Rough figures, taken from calculations and perturbed at random.

Our approximate HSE06 estimate of the binding energy of the complex (energy cost of separating the pair) for neutral pair from neutral constituents for Be on Al's site next to Zn on Al's site in wurtzite AlN (P63mc) is 0.57 eV.
The approximate r2SCAN prediction for the band offset VBM(GaAs) − VBM(Ge) of the interface of GaAs on Ge(001) is -1.0 eV.
In approximate HSE06 with spin–orbit coupling, the ΔΦBn associated with Sb-doped a-Ti0.50Si0.50/Si contact sample 7 (dopant on Si site 3, layer 1, coordination: 4 Ti + 2 Si) is about 0.0 eV.
Turning to the In0.6875Ga0.3125As0.5P0.5/InxGa1−xP (x = 0.875) interface grown on InP(001), the approximate HSE06 with spin–orbit coupling band offset CBM(In0.875Ga0.125P) − CBM(In0.6875Ga0.3125As0.5P0.5) amounts to 0.10 eV.
Property: band offset CBM(Sr2PdO3) − CBM(BP); system: Immm Sr2PdO3(001) on F-43m BP(110); approximate r2SCAN+rVV10 with HSE06 band edges value: 0.58 eV.
Here the binding energy of the complex (energy cost of separating the pair) for (Ti_Ga–H_i)¹⁺ from Ti_Ga⁰ + H_i¹⁺ for a Ti dopant on a Ga site neighboring a H interstitial defect in beta-Ga2O3 is given by approximate r2SCAN as 0.10 eV.
In the case of the Bi2Te2Se/HfNBr vdW heterojunction (remark: this method failed a lab check: barrier for holes), the band offset VBM(HfNBr) − VBM(Bi2Te2Se) from approximate r2SCAN+rVV10 with HSE06 band edges is -1.03 eV.
The trap depth Ec − Et (2+/0) that approximate HSE06 assigns to a Cl dopant on an O site neighboring a Si dopant on a Ga site in monoclinic Ga2O3 (remark: at or just beyond a band edge in HSE06) is 0.3 eV.
